Machine-learning estimates, not calculations

1. 4H-silicon carbide, P_{C}-V_{Si} complex: surrogate HSE pair binding energy (P_{C}⁺¹ + V_{Si}⁻⁴ → (P_{C}–V_{Si})⁻³, positive if bound) 3.77 eV
2. monoclinic hafnia, C_{Hf}-Cu_{i} complex: estimated HSE pair binding energy (C_{Hf}⁻² + Cu_{i}⁺¹ → (C_{Hf}–Cu_{i})⁻¹, positive if bound) 2.67 eV
3. theta-aluminum oxide, C_{O}-Hf_{Al} complex: surrogate HSE pair binding energy (C_{O}⁰ + Hf_{Al}⁺¹ → (C_{O}–Hf_{Al})⁺¹, positive if bound) 0.05 eV
4. wurtzite GaN [P63mc], Cl on N's site next to Y on Ga's site: surrogate HSE pair binding energy (Cl_{N}⁺² + Y_{Ga}⁰ → (Cl_{N}–Y_{Ga})⁺², positive if bound) 0.13 eV
5. zinc-blende gallium arsenide, B_{Ga}-K_{Ga} complex: estimated HSE pair binding energy (neutral pair from neutral constituents, positive if bound) 0.59 eV